Neural-network predictions (not first-principles results).

| Crystal | Theory | Remark | Schottky barrier Φn [eV] |
|---|---|---|---|
| rhombohedral NaRhO2(10-14) covered by delafossite PtCoO2(01-12), coincidence cell 2 | ML-r2SCAN+rVV10 with HSE06 band edges | this method failed a lab check | 2.05 |